Approximate values from a learned model for materials that may not exist.

Task: estimate the ML-r2SCAN+rVV10 result for the (1 0 2) surface of Bi4IrSc (P21212, orthorhombic).
Answer: E_vac − E_F 4.14 eV

Task: estimate the ML-r2SCAN with hybrid band edges result for the 1L-WSe2/Pb0.8Si0.2O1.2 interface (remark: a learned potential made the glass; this method failed a lab check).
Answer: conduction-band offset ΔE_c (barrier for electrons) 0.69 eV

Q: What does ML-DFT-r2SCAN give for SiGe (110) contacted by Ni3Sn4?
A: The interfacial energy γ is 0.75 J/m².

Task: estimate the ML-HSE06 with spin-orbit coupling where it matters result for LiBa6Al6SbO18 (R-3) (carriers: electrons).
Answer: CBM effective mass 0.49 m0

Task: estimate the ML-r2SCAN+rVV10 result for tetragonal ZnIn2Se4 (100) with a tetragonal WSi2 (001) overlayer (remark: this method failed a lab check).
Answer: work of separation W_sep 1.05 J/m²

Task: estimate the ML-r2SCANh result for Ta8Ga8CdMg15N32 (P1, triclinic).
Answer: estimated band gap E_g 3.67 eV

Q: What does ML-r2SCAN+rVV10 give for Tl2(B2H2O4)(B2O4) (P21/c)?
A: The CBM effective mass is 1.14 m0.

Task: estimate the ML-r2SCAN+rVV10 result for TlCl3 (C2/m).
Answer: CBM effective mass 0.62 m0